Estimates for ideal, clean interfaces

{"formula": "Na2Te(110)/Na2PtO2(011)", "xc": "ML-r2SCAN+rVV10", "work of separation W_sep [J m-2]": 0.6}
{"formula": "Pt3Ge(101)/MnAl(201)", "xc": "ML-r2SCAN+rVV10", "work of separation W_sep [J m-2]": 3.8}